| compound | space group | functional | estimated band gap Eg [eV] |
|---|---|---|---|
| LaTi8N11 | #12 | ML-r2SCAN meta-GGA | 0.00 |
| ZnNiCoSn | #65 | ML-r2SCAN meta-GGA | 0.00 |
| HgZn2Se3 | #36 | ML-r2SCAN meta-GGA | 0.94 |
| Na2SrSnS4 | #161 | ML-r2SCAN meta-GGA | 2.82 |